A fitted model's guesses for materials that may not exist (not calculations)

We ran ML-r2SCAN+SOC on Y5H6N3Br in P-1 and found that its valence-band spin-splitting energy is 0.00 meV.

When TiY₂P₂N₆ in R3̄m is calculated with ML-r2SCAN+SOC, the valence-band spin-splitting energy is 0.00 meV.

When BaSrIn4O8 in Fd-3m is calculated with ML-r2SCAN+SOC, the valence-band spin-splitting energy is 0.00 meV.

We ran ML-r2SCAN+SOC on BiHS₂ in Pm and found that its valence-band spin-splitting energy is 25.19 meV.